Estimates, from a fitted model

For each compound: ML-estimated formation enthalpy [eV/atom]; ML-estimated bulk modulus [GPa]
LuAuO3 -2.06 151
HoAl1.05Pd0.95 -0.89 100
Bi2Se0.86Te2.14 -0.20 38.2
RuPt9 0.03 273
Na2HfF6 -3.67 43.9
Co3Bi 0.15 124
KMnBr3 -1.57 17.3
PbS2 -0.36 56
Cs2NaNdBr6 -2.17 16.1
BaAlB3O7 -3.02 77
RbCs2Al2Cl9 -2.15 10.4
TeCr2 -0.17 73
Mg2Rh -0.40 73
Zr7Pd10 -0.78 147
VBO4 -2.42 34.4
InSe7Sb4 -0.31 38.5
In7Ir3 -0.28 118
Al2Be -0.03 87
K3Na4LaMn6Cl22 -1.94 23.2
NiBr2O6 -0.25 32.0
IrSn1.1Cu0.9 -0.19 154
SrCu3O6 -1.16 85
In7B2Se12 -0.53 33.6
K3Sb2As3 -0.41 18.3
SmEuO3 [Pnma, orthorhombic] -3.63 142
ScOs1.51Si2.49 -0.73 197
MoPd2WC3 -0.01 257
FeI -0.27 22.4
N6H4CuI 0.19 15.3
TmNbS4 -1.55 74
Cr7O3 -1.00 184
Al0.35Ga1.65O3 -2.47 188